formula, symmetry, theory, result
ThUFe4, F-43m, ML-r²SCAN, energy of cohesion 4.97 eV atom⁻¹
trigonal KLa₂CuO₄, "P3̄m1, #164", ML-r2SCAN+U, maximum atomic magnetic moment μ_max 0.62 Bohr magnetons
Pt2MnAl, Cmcm, ML-r²SCAN, lowest Drude plasma frequency 4.08 eV
trigonal Al₄FeCo₃Cu₃Ni, "P3m1, #156", ML-r²SCAN, energy of cohesion 4.37 eV atom⁻¹